Estimates for ideal, clean interfaces

We ran ML-r2SCAN+rVV10 on rutile-type RuO₂ (101) deposited on W5Si3-type V₅Si₃ (110) and found that its W_sep is 4.7 J m⁻². We ran ML-r2SCAN+rVV10 on tetragonal Hf₃Ge₂ (100) deposited on β-Co (110) and found that its W_sep is 4.1 J m⁻². We ran ML-r2SCAN+rVV10 on orthorhombic Sr₂Si (100) deposited on hexagonal CdS (112̄0) and found that its W_sep is 1.6 J m⁻². We ran ML-r2SCAN+rVV10 on rhombohedral NaHoS₂ (101̄4) deposited on high-temperature BaGeO₃ (001) and found that its W_sep is 0.6 J m⁻². When Pnma CaSnO3(001) on Immm Na2PtO2(001) is calculated with ML-r2SCAN+rVV10, the W_sep is 1 J m⁻². When Pd (111)/LiGaO₂ (010) is calculated with ML-r2SCAN+rVV10 (remark: this method failed a lab check: a work of adhesion's change between two substrates), the W_sep is 1.4 J m⁻². When Fm-3m Ni(100) on I41md NbP(001) is calculated with ML-r2SCAN+rVV10, the W_sep is 4.5 J m⁻². We ran ML-r2SCAN+rVV10 on orthorhombic ZrSi (010) deposited on orthorhombic La₂TiO₅ (001) (remark: this method failed a lab check: work of separation) and found that its W_sep is 1.7 J m⁻². We ran ML-r2SCAN+rVV10 on Rh(001) on Ti2N(101) (anti-rutile structure) (remark: this method has passed no lab check, and failed one on pairs that react) and found that its W_sep is 4.6 J m⁻². We ran ML-r2SCAN+rVV10 on hexagonal TaS₂ (0001) deposited on proustite Ag₃AsS₃ (112̄0) (remark: this method failed a lab check: work of separation) and found that its W_sep is 0.4 J m⁻². When hexagonal Hf (0001) deposited on cubic LaSn₃ (110) is calculated with ML-r2SCAN+rVV10, the W_sep is 2.7 J m⁻². We ran ML-r2SCAN+rVV10 on cubic GaP (110) deposited on monoclinic ZnAs₂ (100) and found that its W_sep is 0.5 J m⁻². When CsCl-type VTc (111) deposited on tetragonal MoO₂ (100) is calculated with ML-r2SCAN+rVV10, the W_sep is 2.9 J m⁻². We ran ML-r2SCAN+rVV10 on Pm-3m LaPd3(100) on P-3m1 Ta2C(01-11) and found that its W_sep is 3.9 J m⁻². When I-42d CuPN2(110) on Pmn21 AgCu2PS4(010) is calculated with ML-r2SCAN+rVV10, the W_sep is 0.8 J m⁻². When TiSi₂ (001) [Fddd] deposited on tetragonal TiAlN₂ (001) [rock salt (100)] is calculated with ML-r2SCAN+rVV10, the W_sep is 2.5 J m⁻². We ran ML-r2SCAN+rVV10 on P6/mmm YSi2(10-10) on Fm-3m VN(100) and found that its W_sep is 1.6 J m⁻². When hexagonal Co (0001) deposited on cubic GaSb (110) is calculated with ML-r2SCAN+rVV10 (remark: this method failed a lab check: work of separation), the W_sep is 2.1 J m⁻². When Sr (001)/OsO₂ (101) is calculated with ML-r2SCAN+rVV10 (remark: this method has passed no lab check, and failed one on pairs that react), the W_sep is 2.2 J m⁻². We ran ML-r2SCAN+rVV10 on body-centered cubic V (100) deposited on tetragonal CoGa₃ (001) and found that its W_sep is 4.1 J m⁻². When orthorhombic CuSe₂ (010) deposited on tetragonal YB₄ (001) is calculated with ML-r2SCAN+rVV10, the W_sep is 2.6 J m⁻². We ran ML-r2SCAN+rVV10 on rhombohedral Ti₈C₅ (011̄2) deposited on cubic BaZrO₃ (100) (remark: this method failed a lab check: work of separation) and found that its W_sep is 3 J m⁻². We ran ML-r2SCAN+rVV10 on tetragonal Cu₂S (100) deposited on cubic CdTe (110) and found that its W_sep is 0.4 J m⁻². We ran ML-r2SCAN+rVV10 on tetragonal Zr₂Si (211) deposited on hexagonal close-packed Os (101̄0) and found that its W_sep is 5.3 J m⁻². When orthorhombic SrN₆ (001) deposited on cubic NaBr (100) is calculated with ML-r2SCAN+rVV10, the W_sep is 0.3 J m⁻². We ran ML-r2SCAN+rVV10 on Os (0001)/Mo₂N (001) (remark: this method has passed no lab check, and failed one on pairs that react) and found that its W_sep is 4.2 J m⁻². When tetragonal Fe₂B (001) deposited on pyroxene-type BiGaO₃ (100) is calculated with ML-r2SCAN+rVV10 (remark: this method failed a lab check: work of separation), the W_sep is 2.2 J m⁻². We ran ML-r2SCAN+rVV10 on Pu2C3-type Y₂C₃ (100) deposited on cubic BaSnO₃ (100) (remark: this method failed a lab check: work of separation) and found that its W_sep is 3.1 J m⁻². When rutile-type IrO₂ (100) deposited on trigonal Ta₂C (011̄1) is calculated with ML-r2SCAN+rVV10, the W_sep is 4.4 J m⁻². When I4/mmm WSi2(001) on P63/mmc La(0001) is calculated with ML-r2SCAN+rVV10, the W_sep is 3.5 J m⁻². When Pm-3m TmAu(100) on I4/mcm CuAl2(211) is calculated with ML-r2SCAN+rVV10, the W_sep is 2.8 J m⁻². We ran ML-r2SCAN+rVV10 on body-centered cubic Li (110) deposited on tetragonal Pr₂O₂Te (103) (remark: this method failed a lab check: work of separation) and found that its W_sep is 1 J m⁻².